Machine-learning estimates for possibly hypothetical materials (not calculations).

CuPt2Sn4 (space group C2/m) | ML-r2SCAN meta-GGA | plasma frequency 5.67 eV